## Sr4Te3Se [P-43m, cubic], selenium-on-strontium antisite (SeSr)
ML-DD-RSH-CAM results
remark: further charges may be stable
donor level (+1/0) above E_v: 1.11 eV

## zinc-blende TlSb
ML-HSE06+D3 results
formation energy from the elements: 0.08 eV/atom

## SrSi4O9 [P-6c2, hexagonal], Sr_i diffusion, ion charge: 2, path: the easiest
ML-r2SCAN on a learned potential's paths results
E_m: 3.33 eV

## amorphous Si30Sb9Se61
ML-r2SCAN with HSE06's shift results
remark: a learned potential made the glass; this method failed a lab check
estimated Tauc-plot optical bandgap: 2.07 eV

## WSi gate on a-HfO2, with 7 O/nm² at the interface
ML-DFT (r2SCAN) results
remark: a learned potential made the glass
unrelaxed W_ad: 2.62 J/m2

## cubic Ta3Al2C(110)/monoclinic HfS3(001) stack
ML-r2SCAN+rVV10 with HSE06 band edges results
remark: this method failed a lab check
n-type barrier height: 0.09 eV

## Al3InSb2Te9(10-12) surface [P-31c, trigonal]
ML-r2SCAN+D4 results
ionization potential (IP): 5.24 eV

## amorphous Sn6Ge17Sb20Se57 (at.%)
ML-r2SCAN with HSE06's shift results
remark: a learned potential made the glass; this method failed a lab check
estimated Tauc-plot optical bandgap: 1.18 eV

## Bi2FeGaO6(010) surface [Pc, monoclinic]
ML-r2SCAN+U results
ionization potential (IP): 6.01 eV

## CuAl2(SeO3)4 [P21/c, monoclinic]
ML-r2SCAN+U and HSE06 results
ε(0): 6.9

## LaAgMg2 [Cmcm, orthorhombic]
ML-DFT (r2SCAN) results
Drude plasma energy ħΩ_p: 3.21 eV

## Fe3ZnScSe4 [P-43m]
ML-DFT (r2SCAN) results
average electron effective mass: 2.55 m₀

## InCr3S6(001) surface [I41/amd, tetragonal]
ML-r2SCAN+rVV10 results
surface energy γ: 0.77 J/m2

## amorphous (ZrO2)0.726(Lu2O3)0.178(Al2O3)0.096
ML-DFT (r2SCAN) results
remark: a learned potential made the glass
ε(0): 19.0

## amorphous Ga0.55Si0.45O1.011N0.476
an ML model of a learned potential results
mass per unit volume: 3.53 g/cm^3

## amorphous W51Ni37Al12 (at.%)
ML-DFT (r2SCAN) results
remark: a learned potential made the glass; the modulus is about 15% above a fully relaxed glass's
tensile modulus: 187 GPa